Neural-network predictions for materials that may not exist.

ML-HSEsol run on Ag2Zr3Pt2PdSn3 (I-4m2) (remark: without LO-TO splitting) finished: maximum zone-center phonon frequency (no LO-TO splitting) = 213 1/cm
ML-r²SCAN run on Ca9Al2N8 (C2/c, monoclinic) (remark: without LO-TO splitting) finished: maximum zone-center phonon frequency (no LO-TO splitting) = 706 1/cm
ML-PBE0 run on SrTcO4I (C2/m, monoclinic) (remark: without LO-TO splitting) finished: maximum zone-center phonon frequency (no LO-TO splitting) = 986 1/cm
ML-r²SCAN+rVV10 run on ReMo3Se8 (P-6m2, hexagonal) (remark: without LO-TO splitting) finished: maximum zone-center phonon frequency (no LO-TO splitting) = 363 1/cm
ML-r²SCAN run on Sr2In2O5 (C2/m) (remark: without LO-TO splitting) finished: maximum zone-center phonon frequency (no LO-TO splitting) = 578 1/cm
ML-r²SCAN+rVV10 run on KTlGeSeS2 (P-1, triclinic) (remark: without LO-TO splitting) finished: maximum zone-center phonon frequency (no LO-TO splitting) = 399 1/cm
ML-r²SCAN run on HgZnS2 (I-42d, tetragonal) (remark: without LO-TO splitting) finished: maximum zone-center phonon frequency (no LO-TO splitting) = 315 1/cm
ML-r²SCAN+rVV10 run on Rb6EuAu6ICl17 (P2/c) (remark: without LO-TO splitting) finished: maximum zone-center phonon frequency (no LO-TO splitting) = 322 1/cm